Machine-learning estimates, not calculations

Formula & Symmetry & System & Method & Result \\
\hline
monoclinic ordered Hf₀.₅Zr₀.₅O₂ & No. 7 & (V_O–Zn_Hf) defect complex, ordered alloy & ML-estimated HSE06 & complex binding energy for Zn_Hf²⁻ + V_O⁰ -> (Zn_Hf-V_O)²⁻ (positive means attraction) 0.98 eV \\
baddeleyite-type HfO₂ & - & (N_O–Lu_Hf) defect complex & ML-predicted HSE06 & complex binding energy for Lu_Hf⁻ + N_O⁻ -> (Lu_Hf-N_O)²⁻ (positive means attraction) -0.42 eV \\
alpha-quartz O₂Si & No. 154 & (Se_O–Hf_Si) defect complex & estimated HSE06 & complex binding energy for Hf_Si⁻ + Se_O⁰ -> (Hf_Si-Se_O)⁻ (positive means attraction) 0.65 eV \\
zinc-blende SZn & No. 216 & (Na_Zn–C_S) defect complex & estimated HSE06 & complex binding energy for neutral defects (positive means attraction) 1.46 eV \\